Machine-learning estimates, not calculations

{"compound": "tungsten diboride (0001) (P6_3/mmc)/vanadium nitride (100) (Fm-3m)", "method": "estimated r2SCAN+rVV10", "work of separation per unit area [J/m2]": 3.4}
{"compound": "terbium oxytelluride (103) (I4/mmm)/BaMg2P2 (0001) (P-3m1)", "method": "estimated r2SCAN+rVV10", "work of separation per unit area [J/m2]": 0.9}